Ba2LiSb2 (Imma) by ML-hybrid DFT (HSE06) -> predicted Eg 0.4 eV
Al12InGa10CoO36 (P-1) by ML-hybrid DFT (HSE06) -> predicted Eg 4.7 eV
Zr4IrZn3 (Pmmm) by ML-hybrid DFT (HSE06) -> predicted Eg 0.0 eV
Mg14ZnCoO16 (Pmmm) by ML-hybrid DFT (HSE06) -> predicted Eg 4.7 eV
HfTi5N4 (P-62c) by ML-hybrid DFT (HSE06) -> predicted Eg 0.0 eV
KMgH4Cl3 (P3c1) by ML-hybrid DFT (HSE06) -> predicted Eg 7.0 eV
Ba5Y3Ag3Te6Se5 (Pnma) by ML-hybrid DFT (HSE06) -> predicted Eg 1.6 eV
Ca3In2P4 (C2/m) by ML-hybrid DFT (HSE06) -> predicted Eg 1.1 eV
MnV4O5 (Cmcm) by ML-hybrid DFT (HSE06) -> predicted Eg 2.7 eV
KLiCaSe2 (I-4m2) by ML-hybrid DFT (HSE06) -> predicted Eg 3.5 eV
Ba2BiZnO6 (Fm-3m) by ML-hybrid DFT (HSE06) -> predicted Eg 0.0 eV
Gd12SiO20 (I23) by ML-GW (G0W0@r²SCAN) -> predicted Eg 5.7 eV
C2H16B9N (P21) by ML-hybrid DFT (HSE06) -> predicted Eg 5.4 eV
Ba4Zr3TiO12 (I4mm) by ML-hybrid DFT (HSE06) -> predicted Eg 4.1 eV
MgP2N4 (I-42d) by ML-hybrid DFT (HSE06) -> predicted Eg 5.3 eV
C12H10Cu2N4O8 (P2_1/c) by ML-hybrid DFT (HSE06) -> predicted Eg 3.5 eV
LiVTe2 (C2/m) by ML-hybrid DFT (HSE06) -> predicted Eg 0.1 eV
Ba4Ce2Pa2Ti3N9 (Immm) by ML-hybrid DFT (HSE06) -> predicted Eg 0.0 eV
AgScF6 (P-1) by ML-hybrid DFT (HSE06) -> predicted Eg 3.1 eV
BaMgPoCu6 (P-1) by ML-hybrid DFT (HSE06) -> predicted Eg 0.0 eV
Tl3Ba2NpO6 (C2/m) by ML-hybrid DFT (HSE06) -> predicted Eg 2.5 eV
Co2Zr25I48 (Pna21) by ML-hybrid DFT (HSE06) -> predicted Eg 0.8 eV
SeS7I8 (Cm) by ML-GW (G0W0@r²SCAN) -> predicted Eg 2.6 eV
Be5Sb2Te4 (P3m1) by ML-hybrid DFT (HSE06) -> predicted Eg 1.2 eV
Mg2MnTe3 (Cc) by ML-hybrid DFT (HSE06) -> predicted Eg 3.2 eV
CuAl3TeS4 (C2) by ML-GW (G0W0@r²SCAN) -> predicted Eg 2.9 eV
Ce2N2Se (P-3m1) by ML-hybrid DFT (HSE06) -> predicted Eg 1.7 eV
RaSrP6 (Cm) by ML-hybrid DFT (HSE06) -> predicted Eg 0.9 eV
Mg3Zn11HgS15 (Pmmm) by ML-hybrid DFT (HSE06) -> predicted Eg 2.7 eV
Ti2Mn8FeO19 (Pmm2) by ML-hybrid DFT (HSE06) -> predicted Eg 1.4 eV
MgCd7Sc4Ti8Ta4O40 (P2) by ML-hybrid DFT (HSE06) -> predicted Eg 4.5 eV
Ca2Hf7Ag6O25 (R-3) by ML-GW (G0W0@r²SCAN) -> predicted Eg 2.2 eV